Machine-learning estimates for real and hypothetical materials (not calculations).

* crystalline CuBi/amorphous hafnium oxide, with 7 interfacial O atoms per nm²: ML-r2SCAN meta-GGA (remark: a learned potential made the glass) unrelaxed work of separation 2.25 J m-2
* Pm-3m ScPt3(100) on Im-3m Na(100): ML-r2SCAN+rVV10 (remark: this method failed a lab check) work per unit area to separate the interface into two free surfaces 1.93 J m-2
* P3121 beryllium fluoride (10-10)/P-4m2 AlGaAs2(112) [zincblende (110)]: ML-r2SCAN+rVV10 with HSE06 band edges VBO (BeF2 − AlGaAs2) -6.61 eV
* amorphous HfWOx (Hf:W = 66:34): ML-r2SCAN+rVV10 (remark: a learned potential made the glass) material density 7.73 g/cm³
* Ti6CBr12 [P-1]: ML-HSE06 hybrid DFT estimated energy band gap 1.60 eV
* TiIn2O5 [Amm2]: ML-r2SCANh (remark: without LO-TO splitting) highest phonon wavenumber at q = 0 (without LO–TO splitting) 772 cm^-1
* PdSn4 contact to silicon(001), with Ir segregation: ML-r2SCAN meta-GGA specific interfacial energy 0.50 J m-2
* NaReSiO6 [R-3], Re on Si's site: ML-r2SCAN with HSE06 band edges (remark: further charges may be stable) (+1/0) CTL above the VBM 2.78 eV